# Properties predicted by machine learning for possibly hypothetical materials (not calculations)

LiAg$_2$VS$_4$ (lithium silver vanadium sulfide) (space group Pcca)
functional: ML-r²SCAN+rVV10
remark: without LO-TO splitting
highest-frequency Γ mode without LO–TO splitting: 489 cm^-1

V3Ni25Al4 (space group Pm-3m), (211) surface
functional: ML-r²SCAN
surface energy per unit area: 2.61 J/m²

BiGaO$_3$/Ca$_{0.5}$Ba$_{0.5}$GeO$_3$ heterojunction grown on SrTiO$_3$(001)
functional: an ML model of a dielectric-dependent hybrid+SOC
remark: this method failed a lab check
E$_v$(BiGaO$_3$) - E$_v$(Ba$_{0.5}$Ca$_{0.5}$GeO$_3$): 0.98 eV

PtTe2 (space group P-3m1), (0001) surface
functional: an ML model of the study of adsorption in HSE06 (starting from r²SCAN's structures)
HSE06-calculated hydrogen adsorption energy ΔE_H: 0.76 eV

Cu(001) on Li2O(111) (antifluorite structure)
functional: ML-r²SCAN+rVV10
remark: this method failed a lab check
separation work: 0.67 J/m²

CoBO3 (space group R-3c)
functional: ML-r²SCAN+U
high-frequency dielectric constant: 5.77

Hf$_2$RhGe$_2$ (hafnium rhodium germanide) (space group C2/m)
functional: ML-r²SCAN
predicted E$_{gap}$: 0.00 eV

Al3SmSrO7 (space group Cmm2, #35), at T = 300 K
functional: ML-r²SCAN
lattice contribution to thermal conductivity in the isotopically pure limit: 2.87 W/m-K

Ru$_{21}$Ge$_2$B$_6$ (space group Fm$\bar{3}$m), (1 1 0) face
functional: ML-BEEF-vdW, on RPBE's structures
adsorption energy ΔE_S calculated with the BEEF-vdW functional: -2.32 eV

Ni(001) on K-ended KMgF3(001) (cubic perovskite structure)
functional: ML-r²SCAN+rVV10 with HSE06 band edges
electron barrier height: 5.58 eV

Sr$_5$Sn$_2$As$_6$ (strontium tin arsenide) (space group Pbam), V$_{\mathrm{Sr}}$ migration, ion charge: 2, path: the easiest
functional: ML-HSE06 on a learned potential's paths
migration barrier E$_m$: 0.64 eV

Cu$_3$NbTe$_2$S$_2$ (space group Cmm2), absolute temperature 300 K
functional: ML-r²SCAN
lattice contribution to thermal conductivity in the isotopically pure limit: 5.4 W/m-K